Every entry in this file is a machine-learned estimate of what the listed functional would return, not a calculated or measured result. Some random noise has been added.

The segregation energy (best interface site versus semiconductor bulk, negative values favour pile-up) obtained with ML-estimated r2SCAN for one Li atom in an interstitial position at the interface of amorphous Al0.5Ca0.5O0.91N0.23 on Si3Ge(001) (remark: an idealized interface; a learned potential made the glass) is about -1.23 eV.
Note on the Ni interstitial where amorphous Lu0.8Nb0.2O1.7 meets Ge(001) (remark: an idealized interface; a learned potential made the glass): energy of segregation (dopant at the optimal interface site minus dopant in the semiconductor) with ML-estimated r2SCAN is -0.3 eV.
Modelling one Cl atom in an interstitial position at the boundary between Si(001) and a film of TiRu (remark: an idealized interface) with ML-estimated r2SCAN, one finds that the best-site segregation energy (interface minus semiconductor interior) is -3.25 eV.
ML-estimated r2SCAN best-site segregation energy (interface minus semiconductor interior) for an extra B atom between lattice sites located at the SiGe(001)/Lu (hcp) boundary (remark: an idealized interface): -3.1 eV.
The short answer is that the ML-estimated r2SCAN best-site segregation energy for Al occupying one Si site at the interface that Si(111) forms with NbNi3 (remark: an idealized interface) is about -1.2 eV.
[ML-estimated r2SCAN] The dopant segregation energy (best interface site relative to the semiconductor interior, negative if the interface is preferred) for N at an interstitial site at the boundary between Si(111) and a film of Hf5Ge3 (remark: an idealized interface) is about -3.5 eV.
